Estimates, from a fitted model

ML-estimated high-frequency relative permittivity
MgB₂Se₄ | 5.8
EuBe₂P₂ | 10
CsSmTe₂ | 6.0
AlRbSe₂ | 3.9
Cl₀.₇₅Br₀.₂₅F₃ | 2.5
TbCrTe₃ | 14
Al₀.₀₈₂Ga₀.₃₂₈In₀.₀₅B₀.₅₄N | 4.5
NiBi₂Se₄ | 19
BaLaAlO4 | 3.7
PbZr₀.₁Ti₀.₉O₃ | 5.8
Be₀.₁₃₆₄V₀.₀₁₈₆Sn₀.₈₃S₂ | 6.3
InTeS | 10
Mn₀.₉₂Cu₀.₀₈O₂ | 8.0
Al₀.₁₂Ge₀.₀₁₉Ga₀.₃₆₁In₀.₅P | 9
SeF2 | 2.8
PtGeN₂ | 10
Na2Al2SiSe6 | 4.5
Sr₂MnReO₆ | 7.7
PbSe₂S₆ | 7.3
Ge2Sb2Te4S | 32
Ca₈EuNbV₆O₂₇ | 3.6
Sr0.95Ca0.05Be2N2 | 4.4
MgCr₄CuS₈ | 8
Cs₂MoF₆ (P-3m1) | 2.2